At the ML-DFT-HSE06 level, Na8OBr3Cl3 (R-3m) shows an estimated band gap of 3.87 eV.
At the ML-r²SCAN+rVV10 with HSE06 band edges level, P3221 SiO2(01-11) on Pm-3m TlCl(110), fit 2 shows a barrier height for holes going from SiO2 to TlCl of -2.59 eV.
At the ML-r²SCAN+rVV10 level, the (001) surface of CuIn2AlS4 (I-42m) shows a VBM depth below vacuum of 4.97 eV.
According to ML-r²SCAN with HSE06 band edges, S_As in Ba2Si2AsP3 (C2) (remark: further charges may be stable) has a (0/-1) level relative to the valence band maximum of 1.49 eV.